Machine-learning estimates, not calculations

Compound, Symmetry, System, Functional, Remark, Result
4H-SiC, -, "migration of the In(Si)–V(Si) pair, charge state +1", ML-estimated HSE06, -, migration barrier 6.3 eV
monoclinic HfO2, -, nearest-neighbor Re(Hf)–Ni(i) pair, estimated HSE06, -, "binding energy E_b (Re(Hf) (q = 0) + Ni(i) (q = 0) → (Re(Hf)–Ni(i)) (q = 0), > 0 is attractive) 0.61 eV"
diamond cubic Si, Fd-3m, nearest-neighbor O(Si)–Sb(Si) pair, ML-HSE06, -, "binding energy E_b (O(Si) (q = 0) + Sb(Si) (q = +1) → (O(Si)–Sb(Si)) (q = +1), > 0 is attractive) 1.21 eV"
theta-Al2O3, -, nearest-neighbor Fe(i)–H(i) pair, surrogate HSE06, shallow levels aren't counted, triple donor level (3+/2+) below E_c 5.09 eV
ZnGaInO4, P2/m, "nearest-neighbor La(In)–Zn(O) pair, ordered alloy structure", ML-predicted HSE06, -, "binding energy E_b (La(In) (q = 0) + Zn(O) (q = +4) → (La(In)–Zn(O)) (q = +4), > 0 is attractive) 0.56 eV"
zinc-blende InP, F-43m, As on In's site next to Ta on In's site, ML-predicted HSE06, -, "binding energy E_b (As(In) (q = +2) + Ta(In) (q = +2) → (As(In)–Ta(In)) (q = +4), > 0 is attractive) -1.03 eV"
α-GaN, -, nearest-neighbor Br(N)–V(N) pair, ML-HSE06, -, "binding energy E_b (Br(N) (q = 0) + V(N) (q = +1) → (Br(N)–V(N)) (q = +1), > 0 is attractive) 1.27 eV"
baddeleyite (ZrO2), -, nearest-neighbor Si(O)–F(i) pair, ML-HSE06, shallow levels aren't counted, transition level (1−/3−) above E_v 3.89 eV